{"formula": "Ni3Pt2", "sg": "Pm", "xc": "ML-r2SCAN, quasi-harmonic to first order", "average linear CTE at 300 K (r2SCAN) [×10⁻⁶ K⁻¹]": 11.5}
{"formula": "Ag5Cl2F3", "sg": "C2/m", "xc": "ML-DFT (r2SCAN)", "estimated energy band gap [eV]": 0.63}